Estimated by a model fitted to DFT

formula, symmetry, system, functional, result
C, Fd-3m, Al substituting for C paired with Pt occupying one C site at nearest-neighbour distance, ML-estimated HSE06, binding energy with the Fermi level at the conduction band's bottom -0.81 eV
wurtzite ZnO, P63mc, F_O-Fe_Zn complex, ML-predicted HSE06, neutral-state association energy 0.08 eV